Surrogate-model predictions

Strontium substituting for aluminum beside beryllium in place of one aluminum atom in wurtzite AlN [P63mc] was studied in estimated HSE06 (remark: shallow levels aren't counted), where its ε(+1/0) measured down from the conduction band edge equals 4.87 eV.

Within ML-predicted HSE06, P substituting for C beside B at a Si site in zinc-blende SiC is found to have a charge-neutral pair binding energy of 3.45 eV.

Within ML-HSE06, interstitial hydrogen beside calcium substituting for cadmium in sphalerite-type CdTe (remark: shallow levels aren't counted) is found to have a ε(+1/-1) − E_V of 1.38 eV.

Within ML-predicted HSE06, F on N's site next to Hf on Ga's site in wurtzite GaN [P63mc] is found to have a charge-neutral pair binding energy of 0.52 eV.

Within ML-estimated HSE06, the first-neighbour pair formed by Se occupying one O site and a single Si atom replacing N in Si2N2O [Cmc21] is found to have a binding energy (positive if they attract) (Fermi level at the valence band's top) of 0.91 eV.

Within ML-r²SCAN, vanadium migration by the interstitial mechanism in ZrO2 [P21/c] (monoclinic, charge +2) is found to have a migration barrier of 2.7 eV.

Within estimated HSE06, substitutional hafnium on the aluminum sublattice next to a copper interstitial in sapphire (Al2O3) is found to have a binding energy for Hf_Al(+1) + Cu_i(+1) → Hf_Al–Cu_i(+2) of -0.07 eV.

The 1NN complex of the Mg_Ga substitutional defect with one Al atom in place of a host Zn atom in crystalline InGaZnO4, with Ga and Zn ordered in rows was studied in estimated HSE06, where its binding energy (positive if they attract) (Fermi level at the valence band's top) equals 0.02 eV.

A complex of a Na_Si substitution and Ta replacing a Si atom in β-Si3N4 was studied in ML-HSE06, where its complex binding energy with E_F at mid-gap equals 2.07 eV.

Substitutional Be on the Hf site and an extra O atom between lattice sites side by side in ferroelectric orthorhombic HfO2 was studied in ML-HSE06, where its association energy for Be_Hf(0) + O_i(0) → Be_Hf–O_i(0) equals 1.97 eV.

Within surrogate HSE06, Ge occupying one Y site and interstitial Fe on neighbouring sites in cubic Y2O3 [Ia-3] (remark: shallow levels aren't counted) is found to have a ε(0/-1) − E_V of 4.12 eV.

One Re atom in place of a host Hf atom with S on the O sublattice as its nearest neighbour in HfZrO4 [Pc] (an ordered alloy) was studied in ML-estimated HSE06, where its energy released by the reaction Re_Hf(-1) + S_O(0) → Re_Hf–S_O(-1) equals 0.93 eV.

Be at a Si site paired with a H atom at an interstitial site in diamond cubic Si was studied in ML-estimated HSE06, where its binding energy with pair and constituents neutral equals 2.54 eV.

The As_C-V_C pair with charge 0 in C [Fd-3m] (diamond-cubic) was studied in ML-estimated HSE06, where its long-range migration barrier equals 8.54 eV.

Within ML-HSE06, a Zr_Si substitution beside Be substituting for Si in α-quartz SiO2 [P3221] is found to have a binding energy (positive if they attract) (Be_Si(-1) + Zr_Si(0) → Be_Si–Zr_Si(-1)) of 0.57 eV.

Within ML-predicted HSE06, a complex of Li at an Al site and a P_O substitution in rhombohedral perovskite LaAlO3 is found to have a binding energy of the -2 complex of 0.31 eV.